Estimated by a model fitted to DFT

FeSi-type PdGa(110)/hexagonal LiPd(10-10) stack
functional: ML-r2SCAN+rVV10
work of separation: 3.13 J/m2

face-centered cubic Th(111)/tetragonal V8N(100) stack
functional: ML-r2SCAN+rVV10
work of separation: 3.47 J/m2

P-6m2 WC(10-10) on P6422 TaSi2(10-10)
functional: ML-r2SCAN+rVV10
work of separation: 3.79 J/m2

tetragonal Rb2HgO2(001)/monoclinic Gd3BiO3(20-1) stack
functional: ML-r2SCAN+rVV10
work of separation: 1.25 J/m2

L12-ordered CuAu3(100)/B2 NdHg(100) stack
functional: ML-r2SCAN+rVV10
work of separation: 3.08 J/m2

Rh(111) deposited on Ta-terminated TaN(10−11) (tungsten carbide structure)
functional: ML-r2SCAN+rVV10
remark: this method has passed no lab check, and failed one on pairs that react
work of separation: 5.15 J/m2

Au(111) deposited on RuB2(110) (ruthenium diboride structure)
functional: ML-r2SCAN+rVV10
remark: this method has passed no lab check, and failed one on pairs that react
work of separation: 2.53 J/m2

trigonal BeF2(10-10)/tetragonal Li2CN2(101) stack
functional: ML-r2SCAN+rVV10
work of separation: 0.63 J/m2

B2 NdCd(111)/tetragonal Hf2Ge(112) stack
functional: ML-r2SCAN+rVV10
work of separation: 2.93 J/m2

P213 CoSi(110) on R-3m RbSmSe2(0001)
functional: ML-r2SCAN+rVV10
remark: this method failed a lab check: work of separation
work of separation: 0.37 J/m2

tetragonal Ba2HfS4(001)/kesterite-type Cu2ZnSnS4(001) stack
functional: ML-r2SCAN+rVV10
work of separation: 0.73 J/m2

FeB-type TiB(210)/cubic Rb2O(111) stack
functional: ML-r2SCAN+rVV10
remark: this method failed a lab check: work of separation
work of separation: 0.59 J/m2